Surrogate-model predictions

Compound  Symmetry  Case  Functional  Migration barrier [eV]
3C-carborundum  F-43m  migration of the Cl_{Si}–v_{Si} pair, -1 charge state  estimated HSE06 hybrid DFT  5.44
ZrO2  P42/nmc  In migration by the interstitial mechanism, tetragonal, charge +3  surrogate HSE06 hybrid DFT  2.09
bixbyite yttrium sesquioxide  Ia-3  migration of the Se_{O}–v_{O} pair, neutral  estimated r2SCAN meta-GGA  2.89
rock-salt magnesium monoxide  Fm-3m  migration of the Fe_{Mg}–v_{Mg} pair, -3 charge state  ML-estimated r2SCAN meta-GGA  1.85
Al2O3  C2/m  C migration by the interstitial mechanism, θ-phase, charge +2  ML-r2SCAN meta-GGA  1.33
diamond-cubic germanium  Fd-3m  migration of the Ti_{Ge}–v_{Ge} pair, +1 charge state  surrogate HSE06 hybrid DFT  1.31
zircon-type hafnium(IV) silicate  I4_1/amd  interstitial S diffusion, neutral  ML-predicted r2SCAN meta-GGA  0.43
fluorite-type calcium difluoride  Fm-3m  migration of the Cu_{Ca}–v_{Ca} pair, -2 charge state  ML-r2SCAN meta-GGA  1.77
rock-salt tantalum(IV) carbide  Fm-3m  migration of the Bi_{Ta}–v_{Ta} pair  ML-predicted r2SCAN meta-GGA  4.9
GaN  P63mc  Ni migration by the interstitial mechanism, wurtzite, charge +1  estimated r2SCAN meta-GGA  0.79
AlN  P63mc  Fe migration by the interstitial mechanism, wurtzite, charge +1  estimated HSE06 hybrid DFT  1.24
zircon-type ZrSiO4  I4_1/amd  interstitial Pd diffusion, +1 charge state  ML-predicted HSE06 hybrid DFT  0.41
anatase titanium(IV) oxide  I4_1/amd  interstitial Ru diffusion, neutral  estimated r2SCAN meta-GGA  1.4
ordered zinc-blende InGaAs2  P-4m2  interstitial Cr diffusion, +3 charge state  surrogate HSE06 hybrid DFT  1.07
BN  P63/mmc  Cr migration by the interstitial mechanism, hexagonal, charge 0  ML-predicted r2SCAN meta-GGA  0.24
rhombohedral yttrium oxide fluoride  R-3m  interstitial Ta diffusion, +2 charge state  surrogate r2SCAN meta-GGA  1.83